Machine-learning estimates, not calculations

surrogate r2SCAN+rVV10 predicts that hexagonal Pt2Si3 (0001) deposited on hexagonal Ru7B3 (10-10) has a W_sep of 3.98 J m⁻².

surrogate r2SCAN+rVV10 predicts that monoclinic MoTe2 (001) deposited on cubic NbN (100) has a W_sep of 1.1 J m⁻².

surrogate r2SCAN+rVV10 gives Fm-3m Xe(111) on R-3m Ba3V2O8(0001) a W_sep of 0.17 J m⁻².

surrogate r2SCAN+rVV10 predicts that P63/mmc Lu(10-10) on Fm-3m CaO(100) (remark: this method failed a lab check: work of separation) has a W_sep of 1.47 J m⁻².